These calculated values have been blurred a little, so none is exact.

As for P63/mmc MoS2(0001) deposited on R-3m Sr2NI(0001), the conduction-band offset (film minus the substrate) with approximate r2SCAN+rVV10 with HSE06 band edges comes out at -0.80 eV.
The approximate r2SCAN+rVV10 with HSE06 band edges conduction-band offset (film minus the substrate) for Pm-3m Sr3BiN(110) deposited on Imma MgB7(011) is -0.59 eV.
Note that the approximate r2SCAN+rVV10 with HSE06 band edges conduction-band offset (film minus the substrate) for Ima2 Sr2In2O5(100) deposited on Pnma SrZrO3(010) is about -3.7 eV.
The short answer is that the approximate r2SCAN+rVV10 with HSE06 band edges conduction-band offset (film minus the substrate) for P-3m1 Er2O2Se(0001) deposited on P63/mmc MoSe2(0001) (remark: 4f levels left out) is about 1.72 eV.
Estimated conduction-band offset (film minus the substrate) for I-4 ZnAl2Te4(100) deposited on F-43m ZnSe(110) (approximate r2SCAN+rVV10 with HSE06 band edges): about 0.12 eV.
With exchange and correlation described by approximate r2SCAN+rVV10 with HSE06 band edges, the conduction-band offset (film minus the substrate) for Fm-3m Rb2Se(110) deposited on P-4m2 Ga2AsP(100) [zincblende (110)] is -0.7 eV.
With exchange and correlation described by approximate r2SCAN+rVV10 with HSE06 band edges, the conduction-band offset (film minus the substrate) for F-43m BeS(110) deposited on R-3 Ba2BiSbO6(11-20) is about 1.96 eV.
The short answer is that the approximate r2SCAN+rVV10 with HSE06 band edges conduction-band offset (film minus the substrate) for Pnnm OsSb2(010) on Fddd Sc2S3(001) is about -0.22 eV.
Within approximate r2SCAN+rVV10 with HSE06 band edges, the conduction-band offset (film minus the substrate) for P4/nmm LaCuOS(001) deposited on I4/mmm Ba2ZnN2(001) comes to 0.4 eV.
The short answer is that the approximate r2SCAN+rVV10 with HSE06 band edges conduction-band offset (film minus the substrate) for F-43m InP(100) deposited on P63/mmc MoTe2(0001) is 0.24 eV.
Within approximate r2SCAN+rVV10 with HSE06 band edges, the conduction-band offset (film minus the substrate) for P42/mnm MnF2(101) deposited on I41/amd ZrSiO4(110) comes to about -1.24 eV.
In the approximate r2SCAN+rVV10 with HSE06 band edges description of 6H SiC(10-10) deposited on P63mc AlN(10-10), the conduction-band offset (film minus the substrate) is about -1.39 eV.
